# Learned estimates of DFT results for possibly hypothetical materials

Calculations on Cs3CePu2S6 (space group No. 12) with ML-r2SCAN+rVV10 yield a predicted band gap of 0.38 eV.
Calculations on Ag8Pt (space group No. 162) with ML-r²SCAN yield a predicted band gap of 0.00 eV.
Calculations on Si3HfMg4 (space group No. 31) with ML-r²SCAN yield a predicted band gap of 0.00 eV.
With ML-r²SCAN, we obtain for NbMnCoAl (space group No. 216) a predicted band gap of 0.26 eV.
With ML-r²SCAN, we obtain for Eu3Zn2 (space group No. 148) a predicted band gap of 0.00 eV.
Calculations on CeC2PN5 (space group No. 140) with ML-r²SCAN yield a predicted band gap of 0.32 eV.
With ML-r²SCAN, we obtain for Sr2MgPt7P3 (space group No. 119) a predicted band gap of 0.00 eV.
With ML-r²SCAN, we obtain for Lu3Au3Bi4 (space group No. 220) a predicted band gap of 0.60 eV.
With ML-r2SCAN+U, we obtain for Fe2MnAl2Si4BO16 (space group No. 2) a predicted band gap of 2.71 eV.
With ML-r²SCAN, we obtain for CsTa3Si6N12 (space group No. 121) a predicted band gap of 0.00 eV.
With ML-r²SCAN, we obtain for Zr3Cu2Ga4 (space group No. 12) a predicted band gap of 0.00 eV.
With ML-r2SCAN+U, we obtain for Cr3SBr7 (space group No. 194) a predicted band gap of 1.63 eV.
With ML-r²SCAN, we obtain for Ca2Mg3O5 (space group No. 129) a predicted band gap of 3.89 eV.
Calculations on Cr8C (space group No. 31) with ML-r²SCAN yield a predicted band gap of 0.00 eV.
Calculations on Ca8U3Sn2As4Au2N5 (space group No. 123) with ML-r²SCAN yield a predicted band gap of 0.00 eV.
Calculations on ScGaN2 (space group R-3m) with ML-r²SCAN yield a predicted band gap of 2.01 eV.
With ML-r2SCAN+rVV10, we obtain for MgTiIn2 (space group No. 123) a predicted band gap of 0.00 eV.
Calculations on La4Sn4PdPt (space group No. 12) with ML-r²SCAN yield a predicted band gap of 0.00 eV.
Calculations on Ba6Ti3Cu2Sn24Ge3 (space group No. 166) with ML-r²SCAN yield a predicted band gap of 0.00 eV.
Calculations on Mg3Zn(O2)4 (space group No. 148) with ML-r²SCAN yield a predicted band gap of 3.95 eV.
With ML-r2SCAN+rVV10, we obtain for Sr2Mg2TiP4 (space group P42/mcm) a predicted band gap of 0.86 eV.
Calculations on Pr3GaP4 (space group No. 141) with ML-r2SCAN+rVV10 (remark: 4f levels left out) yield a predicted band gap of 0.00 eV.
With ML-r²SCAN, we obtain for V5Si2Se2 (space group No. 64) a predicted band gap of 0.00 eV.
With ML-GGA-PBEsol, we obtain for MnScSe3 (space group R-3) a predicted band gap of 0.00 eV.